Machine-learning estimates, not calculations

crystal, symmetry, system, theory, E_B (neutral) [eV]
monoclinic HfO2, P21/c, O interstitial and Cu on the Hf sublattice on neighbouring sites, ML-estimated HSE06, 1.54